Estimates, from a fitted model

For each compound: ML-estimated longitudinal sound velocity [m/s]; ML-estimated thermal conductivity [W/(m K)]; ML-estimated Debye temperature [kelvin]; ML-estimated incompressibility [GPa]
Hg<sub>4</sub>GeS<sub>6</sub> = 3000, 0.64, 170, 40.5
Be<sub>2</sub>Ge<sub>0.8</sub>Si<sub>0.2</sub>O<sub>4</sub> (space group R-3) = 9000, 12, 770, 178
CdOsNi<sub>2</sub>Sb<sub>2</sub> = 4400, 12, 250, 126
Ba2GeO4 = 4500, 2.2, 310, 74
H8S5N2O9 (space group P-1) = 3900, 1.1, 290, 17.8
Sr<sub>5</sub>Pd<sub>2</sub> = 2900, 5.8, 160, 23.9
Tl4Cu2GeO10 = 4300, 2.1, 280, 127
RbAlSi<sub>2</sub>O<sub>6</sub> = 6143, 2.8, 500, 55
O<sub>0.2</sub>Co<sub>0.8</sub> = 5670, 18, 370, 169
ordered Sn<sub>0.25</sub>Si<sub>0.75</sub>Te = 3100, 1.3, 190, 30.4
Cs<sub>2</sub>HgBr<sub>3</sub> = 2100, 0.34, 99, 12.9
Zn2Si0.99Ge0.01H2O5 = 5669, 4.2, 400, 74
Al0.05Ga0.95N = 7734, 48, 630, 201
Li<sub>0.26</sub>Te<sub>0.74</sub> = 2600, 2.0, 170, 20.1
Mg<sub>2</sub>Si<sub>0.79</sub>Ge<sub>0.2</sub>Ga<sub>0.002</sub>Sb<sub>0.008</sub> = 7248, 3.8, 540, 54
H<sub>2</sub>Ge = 3100, 7.9, 240, 10.3
BaMn2Sb1.95Ga0.05 (space group I4/mmm) = 3400, 1.6, 200, 37.1
Zr<sub>2</sub>Hf<sub>3</sub>C<sub>2</sub>N<sub>3</sub> = 6749, 45, 530, 251
NaBGe<sub>3</sub>Se<sub>8</sub> = 3000, 0.78, 180, 23.6
Zr1.064Hf0.056Ir0.98Sb0.9 = 4700, 6.8, 290, 160
V<sub>2</sub>Ru = 6558, 50, 490, 233
SmCu3.3Ga8.7 = 4600, 31, 330, 90
Ba<sub>0.42</sub>Ni<sub>4</sub>Sb<sub>3.6</sub>Sn<sub>8.4</sub> = 4100, 25, 260, 82
Ga3AgGeS7 = 4300, 1.1, 280, 46.6